Surrogate-model predictions

formula; functional; work of separation [J/m²]
Mg(101̄1) with an Au(111) overlayer; ML-estimated r2SCAN+rVV10; 2.5